Estimates, from a fitted model

For each compound: ML-estimated Poisson's ratio; ML-estimated melting point [K]; ML-estimated highest Γ-point phonon frequency [cm⁻¹]
Ce0.97Nd0.03O1.9, 0.32 2827 490
Mg2.4Cd0.6Sb0.995Bi0.995Te0.01 (No. 164), 0.33 937 226